ML estimates

Task: estimate the ML-r²SCAN result for CoPd<sub>5</sub>Te<sub>4</sub> (space group C2, monoclinic).
Answer: bulk modulus K 93 GPa

Q: What does ML-r²SCAN give for TaIrPd<sub>2</sub> (space group C2/c, monoclinic)?
A: The bulk modulus K is 259 GPa.